Task: estimate the ML-r2SCAN result for crystalline Mo3Ti on amorphous HfO2 (remark: a learned potential made the glass).
Answer: work of separation with slabs frozen at the interface geometry 2.92 J/m²

Q: What does ML-HSE06 give for KS<sub>12</sub>Ti<sub>6</sub> (space group C2/m, no. 12)?
A: The predicted electronic band gap is 0.00 eV.

Q: What does ML-r2SCAN give for MnV13CrMo4 (space group Cmmm)?
A: The Drude plasma frequency is 4.69 eV.

Task: estimate the ML-r2SCAN+U result for Ba5Mo3O13 (space group P21).
Answer: m<sub>h</sub> 18.6 m_0

Q: What does ML-HSE06 + SOC give for In0.25Ga0.75N/Al0.0625Ga0.9375N on AlN(0001) (remark: this method failed a lab check)?
A: The E<sub>c</sub>(Al<sub>0.0625</sub>Ga<sub>0.9375</sub>N) - E<sub>c</sub>(In<sub>0.25</sub>Ga<sub>0.75</sub>N) is 0.81 eV.

Q: What does ML-r2SCAN give for the (221) facet of GaNb<sub>3</sub>Si (space group Cmmm, no. 65)?
A: The surface energy per unit area is 2.39 J/m².

Q: What does ML-r2SCAN give for Cl<sub>2</sub>F<sub>4</sub>TiTl<sub>2</sub> (space group C2/m, no. 12)?
A: The average electron effective mass is 12.1 m_0.

Task: estimate the ML-r2SCAN+rVV10 with HSE06 band edges result for MnTe(10-10)/LiF(100).
Answer: E<sub>v</sub>(MnTe) - E<sub>v</sub>(LiF) 3.84 eV

Task: estimate the ML-HSE06 + SOC result for the interface of InAs<sub>0.5</sub>Sb<sub>0.5</sub> with Al<sub>0.5625</sub>Ga<sub>0.4375</sub>As<sub>0.125</sub>Sb<sub>0.875</sub> on a (110) InAs substrate (remark: this method failed a lab check).
Answer: E<sub>v</sub>(InAs<sub>0.5</sub>Sb<sub>0.5</sub>) - E<sub>v</sub>(Al<sub>0.5625</sub>Ga<sub>0.4375</sub>As<sub>0.125</sub>Sb<sub>0.875</sub>) 0.21 eV

Task: estimate the ML-r2SCAN result for B<sub>3</sub>Ge<sub>4</sub>PdY<sub>2</sub> (space group P-4m2, no. 115).
Answer: shear modulus 45.1 GPa

Task: estimate the ML-r2SCAN+U result for CsNiCl<sub>3</sub>·2H<sub>2</sub>O (space group Pcca, no. 54).
Answer: formation energy -1.33 eV per atom

Task: estimate the ML-PBE0 result for Yb2Si2O7 (space group C2/m).
Answer: predicted electronic band gap 5.76 eV

Q: What does ML-DD-RSH-CAM give for an As vacancy (VAs) in ordered Al<sub>0.25</sub>Ga<sub>0.75</sub>As (space group P-43m, no. 215) (remark: further charges may be stable)?
A: The (1−/0) level relative to the valence band maximum is 1.11 eV.

Q: What does ML-r2SCAN give for Rh4InAs3 (space group P-6m2)?
A: The shear modulus is 61 GPa.

Task: estimate the ML-r2SCAN result for amorphous SiO<sub>2</sub>/HfO<sub>2</sub> with a mixed-oxide dipole layer (75% P, 25% Ga) (remark: a learned potential made the glass; this method failed a lab check; the HfO2 is largely crystalline).
Answer: ΔVt -0.298 V

Q: What does ML-r2SCAN+rVV10 with HSE06 band edges give for Fm-3m CoSi2(110) on P4/nbm BaAl2Te4(100) (remark: this method failed a lab check)?
A: The n-SBH is 0.59 eV.

Q: What does ML-r2SCAN give for Hf6MnSn2 (space group P-62m)?
A: The Drude plasma frequency is 2.74 eV.

Task: estimate the ML-r2SCAN+rVV10 result for NiIn2Sb3 (space group P2).
Answer: formation energy -0.11 eV per atom

Q: What does ML-r2SCAN+D3 give for a-S<sub>0.82</sub>Ga<sub>0.1</sub>Si<sub>0.08</sub> (remark: a learned potential made the glass)?
A: The formation energy per atom (ΔE<sub>f</sub>) is -0.23 eV per atom.

Task: estimate the ML-r2SCAN result for Na<sub>2</sub>PbS<sub>2</sub> (space group C2/c, no. 15) (calculated at 300 K).
Answer: isotopically pure lattice thermal conductivity 1.12 W/m·K

Q: What does ML-HSE06 + SOC give for the interface of Si<sub>0.09375</sub>Ge<sub>0.90625</sub> with In<sub>0.4375</sub>Ga<sub>0.5625</sub>P on a (001) Si<sub>0.5</sub>Ge<sub>0.5</sub> substrate (remark: this method failed a lab check)?
A: The E<sub>c</sub>(In<sub>0.4375</sub>Ga<sub>0.5625</sub>P) - E<sub>c</sub>(Si<sub>0.09375</sub>Ge<sub>0.90625</sub>) is 0.11 eV.

Q: What does ML-r2SCAN give for CaPdZn11 (space group C2/m)?
A: The Drude plasma frequency is 5.74 eV.

Task: estimate the ML-r2SCAN result for CaAgZn2Al2 (space group P-3m1).
Answer: formation energy -0.23 eV per atom

Q: What does an ML model of a dielectric-dependent hybrid + SOC give for β-Al0.75In0.5Ga0.75O3/β-AlIn0.5Ga0.5O3 on β-Al0.75Ga1.25O3(−201) (remark: this method failed a lab check)?
A: The E<sub>c</sub>(β-AlIn<sub>0.5</sub>Ga<sub>0.5</sub>O<sub>3</sub>) - E<sub>c</sub>(β-Al<sub>0.75</sub>In<sub>0.5</sub>Ga<sub>0.75</sub>O<sub>3</sub>) is 0.10 eV.